Neural-network predictions

ML-r2SCAN+rVV10 predicts that a monoclinic BaCa$_2$LaTe$_4$(111) slab in P2/m, #10 has a work function φ of 2.64 eV.
ML-r2SCAN meta-GGA predicts that a hexagonal PuRu$_3$B$_2$(21$\bar{3}$1) slab in P6/mmm, #191 has a work function φ of 3.88 eV.
ML-r2SCAN+rVV10 predicts that a tetragonal Ta$_{26}$W$_3$Bi(101) slab in P4/mmm, #123 has a work function φ of 4.10 eV.
ML-r2SCAN meta-GGA gives an orthorhombic Au$_4$AgHg$_3$(110) slab in Cmmm, #65 a work function φ of 4.55 eV.
ML-r2SCAN meta-GGA gives a hexagonal Y$_5$Ge$_3$C(11$\bar{2}$2) slab in P6$_3$/mcm, #193 a work function φ of 3.24 eV.
ML-r2SCAN meta-GGA predicts that the (01-18) surface of LaPdPtZn in R3m has a work function φ of 3.44 eV.
ML-r2SCAN meta-GGA predicts that the (110) surface of Fe3YN in Pm-3m has a work function φ of 3.59 eV.
ML-r2SCAN+rVV10 predicts that a monoclinic GeTe$_3$(10$\bar{1}$) slab in P2$_1$/m, #11 has a work function φ of 4.70 eV.
ML-r2SCAN meta-GGA predicts that a trigonal Ga$_3$Fe$_8$Co$_{18}$Ir$_2$Pt$_{15}$(10$\bar{1}$0) slab in P3m1, #156 has a work function φ of 4.85 eV.
ML-r2SCAN meta-GGA predicts that the (112) surface of Ca2GaSi4GeTePd5 in P-4m2 has a work function φ of 4.22 eV.
ML-r2SCAN meta-GGA predicts that an orthorhombic MgRhTl(201) slab in Pmma, #51 has a work function φ of 3.89 eV.
ML-r2SCAN meta-GGA gives a rhombohedral Ge$_4$SbPTe$_4$(01$\bar{1}$8) slab in R3m, #160 a work function φ of 4.50 eV.
ML-r2SCAN meta-GGA predicts that a monoclinic Tb$_2$Ir$_2$In(101) slab in C2/c, #15 has a work function φ of 3.71 eV.
ML-r2SCAN meta-GGA gives a cubic Ca$_3$InCo(111) slab in Pm$\bar{3}$m, #221 a work function φ of 3.09 eV.
ML-r2SCAN meta-GGA gives a cubic SrIn(110) slab in Fd$\bar{3}$m, #227 a work function φ of 3.03 eV.
ML-r2SCAN meta-GGA predicts that the (010) surface of Hf6VRh5 in Pmmn has a work function φ of 4.15 eV.